Properties predicted by machine learning for possibly hypothetical materials (not calculations)

We ran ML-DFT-r2SCAN on crystalline Ta3PtC4 on amorphous ZrO2 with 4.5 O/nm² between them (remark: a learned potential made the glass; this method failed a lab check) and found that its eWF is 4.01 eV.

When Hf0.56Zr0.27Ba0.17O1.83 glass is calculated with ML-r²SCAN+rVV10 (remark: a learned potential made the glass), the mass density (ρ) is 7.46 g/cc.